Surrogate-model predictions

ML-predicted r2SCAN run on SiC in P63mc, interstitial W diffusion, 4H, charge +1 finished: migration barrier = 2.51 eV
ML-predicted r2SCAN run on GaAs in F-43m, W_Ga with a neighbouring V_Ga carrying total charge 0, zinc-blende finished: diffusion barrier = 2.27 eV
ML-estimated r2SCAN run on zinc-blende SZn, vanadium hopping between interstitial positions, charge state +2 finished: migration barrier = 1.31 eV
ML-predicted r2SCAN run on HfO2 in P21/c, manganese hopping via vacancies, monoclinic, on Hf's site, paired with a vacancy of Hf, charge -1 finished: migration barrier = 3.13 eV
estimated HSE06 run on silicon, Lu_i in the +3 charge state finished: migration barrier = 1.54 eV
ML-HSE06 run on Al2O3, W on interstitial sites, q = +3, corundum finished: activation energy for migration = 3.37 eV
ML-predicted HSE06 run on rutile GeO2, C_i in charge state +4 finished: migration energy = 1.19 eV
ML-HSE06 run on wurtzite GaN, Sr_Ga–V_Ga pair, q = -4 finished: kinetic barrier to long-range diffusion = 2.64 eV
ML-r2SCAN run on wurtzite AlN, Se_N-V_N pair in the -2 charge state finished: migration barrier = 5.13 eV
ML-HSE06 run on ZnSe in F-43m, Zn-site Sc with an adjacent Zn vacancy in charge state -1, zinc-blende finished: migration enthalpy = 1.43 eV
ML-r2SCAN run on GaSb in F-43m, F migration by the interstitial mechanism, zinc-blende, charge -1 finished: diffusion barrier = 0.91 eV
ML-r2SCAN run on zinc-blende BAs, La on the B site paired with a B vacancy with charge +3 finished: diffusion barrier = 4.02 eV
ML-estimated r2SCAN run on Mo in Im-3m, Fe substituting Mo and migrating via a Mo vacancy, bcc finished: energy barrier for diffusion (excluding formation) = 1.42 eV
ML-r2SCAN run on Nb in Im-3m, interstitial B diffusion, bcc finished: migration barrier = 0.98 eV
ML-predicted HSE06 run on wurtzite ZnO, S on interstitial sites carrying total charge -2 finished: rate-limiting migration barrier = 1.03 eV
surrogate r2SCAN run on Rh, vacancy-assisted Zr on Rh sites (with V_Rh), fcc finished: migration barrier = 1.93 eV
surrogate r2SCAN run on bulk 2H-WS2, interstitial Si atoms with charge +2 finished: migration barrier = 1.15 eV
ML-r2SCAN run on C in Fd-3m, W hopping via vacancies, diamond-cubic, on C's site, paired with a vacancy of C, charge -1 finished: diffusion barrier = 8.22 eV
estimated r2SCAN run on ZrO2, In interstitial in the +3 charge state, tetragonal finished: migration enthalpy = 2.18 eV
estimated HSE06 run on bulk hexagonal BN, +2 state of Pt in interstitial configuration finished: energy barrier for diffusion (excluding formation) = 0.59 eV
ML-predicted r2SCAN run on LiTaO3 in R3c, Sb migration by the interstitial mechanism, rhombohedral, charge +5 finished: diffusion barrier = 3.49 eV
ML-r2SCAN run on Ge in Fd-3m, Hf migration by the interstitial mechanism, diamond-cubic, charge 0 finished: rate-limiting migration barrier = 1.75 eV
ML-estimated HSE06 run on BeO, C atom at an interstitial site with charge +4, wurtzite finished: migration barrier = 2.64 eV
surrogate r2SCAN run on InP in F-43m, W atom at an interstitial site in the +3 charge state, zinc-blende finished: diffusion barrier = 1.68 eV